These calculated values have been blurred a little, so none is exact

1. β-Si3N4 (P63/m), B substituting for Si paired with interstitial O: approximate HSE06 (remark: B_Si–O_i can rearrange into a lower defect) binding energy (positive if they attract) (B_Si(-1) + O_i(0) → B_Si–O_i(-1)) 0.46 eV
2. HfZrO4 (Pc), Ga on Hf's site next to W on Hf's site, an ordered alloy: approximate HSE06 (remark: some electrons of Ga_Hf–W_Hf(-4) may be the host's own; a level of Ga_Hf–W_Hf may be missing) -2/-4 transition level relative to the CBM (downward) 0.58 eV
3. monoclinic HfO2, nearest-neighbor pair of interstitial lithium and a hafnium vacancy: approximate HSE06 (remark: the host may rearrange around v_Hf–Li_i(+2); a lower state of v_Hf–Li_i(+2) may be missing; the host may rearrange around v_Hf–Li_i(+1)) ε(+2/+1) − E_V -0.33 eV
4. 4H-SiC, Cl on C's site next to P on Si's site: approximate HSE06 +1/0 level relative to the VBM 2.3 eV
5. rhombohedral LaAlO3, Si_Al-V_La pair: approximate HSE06 complex binding energy, Si_Al(+1) + v_La(-2) → Si_Al–v_La(-1) 0.45 eV
6. h-BN, O atom occupying a N site paired with a V_B vacancy: approximate HSE06 (remark: v_B(-3) may not be converged; v_B can rearrange into a lower defect) binding energy (positive if they attract) (O_N(+1) + v_B(-3) → O_N–v_B(-2)) 5.71 eV
7. wurtzite GaN, complex of a fluorine atom occupying a nitrogen site and phosphorus at a nitrogen site: approximate HSE06 reaction energy gain for F_N(0) + P_N(0) → F_N–P_N(0) 1.07 eV
8. rutile GeO2 (P42/mnm), vacancy left by a missing O atom and the O vacancy on neighbouring sites: approximate HSE06 charge-conserving binding energy for v_O(0) + v_O(+1) → v_O–v_O(+1) 2.03 eV
9. α-quartz SiO2, extra H atom between lattice sites immediately neighbouring the Sn-on-Si substitution: approximate HSE06 transition level above valence band (+1/0) 3.78 eV
10. zinc-blende GaAs, Si_Ga substitution next to interstitial H: approximate HSE06 binding energy with pair and constituents neutral 1.86 eV
11. silicon, Au_Si-In_Si complex: approximate HSE06 position of the 0/-1 level above the VBM 1.12 eV
12. germanium, N on interstitial sites with charge -1: approximate HSE06 (remark: At the lowest form or the saddle a carrier is only weakly bound, and spreads over much of the supercell) migration energy (in all three dimensions) 0.66 eV